Surrogate-model predictions

1. silver(111) [Fm-3m] with a molybdenum dioxide (001) [P42/mnm] overlayer: estimated r2SCAN+rVV10 W_sep 1.27 J/m^2
2. silica(10-10) [P3221] with a RbO(011) [Immm] overlayer: estimated r2SCAN+rVV10 W_sep 0.92 J/m^2